Approximate values: calculated results with some random noise added.

When Ge on Si's site next to P on Si's site in beta-Si3N4 (P63/m) (remark: Ge_Si–P_Si(-3) has rearranged away from the named sites; some electrons of Ge_Si–P_Si(-3) may be the host's own; Ge_Si–P_Si(-5) has rearranged away from the named sites; some electrons of Ge_Si–P_Si(-5) may be the host's own; Ge_Si–P_Si(-5) may not be converged) is treated with approximate r2SCAN meta-GGA, the (3−/5−) level relative to the valence band maximum is 4.5 eV.
Evaluating the (2+/1+) level relative to the valence band maximum for S incorporated on the N sublattice adjacent to C incorporated on the N sublattice in 2H-aluminum nitride with approximate PBE0 gives about 0.8 eV.
Approximate HSE06 hybrid DFT puts the (1+/0) level relative to the valence band maximum for an O interstitial adjacent to F incorporated on the C sublattice in 4H-silicon carbide at about 3.25 eV.
In approximate PBE0, the (2+/1+) level relative to the valence band maximum associated with F on O's site next to Zr on Sc's site in cubic Sc2O3 (Ia-3) is 4.76 eV.
In this work, the acceptor ionization energy (0/1−) for N on O's site next to Zr on Al's site in α-Al2O3 (R-3c) at the approximate HSE06 hybrid DFT level is about 6.55 eV.
The approximate HSE06 hybrid DFT value of the (1+/0) level relative to the valence band maximum for N incorporated on the O sublattice adjacent to Cl incorporated on the O sublattice in zincite (zinc oxide) is 1.25 eV.
The entry for N incorporated on the O sublattice adjacent to N incorporated on the O sublattice in HZO (HfZrO<sub>4</sub>) (Pc, ordered arrangement of the alloy atoms) records the approximate PBE0 (3+/2+) level relative to the valence band maximum as 2.5 eV.
For the (1+/1−) level relative to the valence band maximum of Al on Mg's site next to B on Mg's site in MgO (Fm-3m) (remark: Al_Mg–B_Mg(-1) has rearranged away from the named sites; Al_Mg–B_Mg can rearrange into a lower defect), approximate HSE06 hybrid DFT yields about 5.3 eV.
Approximate r2SCAN meta-GGA | the N vacancy adjacent to C incorporated on the B sublattice in h-boron nitride (P6<sub>3</sub>/mmc) (remark: C_B–v_N can rearrange into a lower defect) | (2+/1+) level relative to the valence band maximum | 1.10 eV
Our approximate HSE06 hybrid DFT estimate of the (1+/0) level relative to the valence band maximum for a C interstitial adjacent to a substitutional C impurity in diamond cubic silicon (Fd-3m) (remark: at or just beyond a band edge in HSE06) is -0.32 eV.
In approximate r2SCAN meta-GGA, the (1+/0) level relative to the valence band maximum associated with Sc incorporated on the Hf sublattice adjacent to La incorporated on the Zr sublattice in HZO (HfZrO<sub>4</sub>) (Pc, ordered arrangement of the alloy atoms) (remark: the host may rearrange around La_Zr–Sc_Hf(+1)) is about -0.11 eV.
Using approximate PBE0, we find that the (2+/1+) level relative to the valence band maximum for the Al vacancy adjacent to Si incorporated on the Al sublattice in rhombohedral lanthanum aluminate (remark: the host may rearrange around Si_Al–v_Al(+2); the host may rearrange around Si_Al–v_Al(+1)) is 0.72 eV.
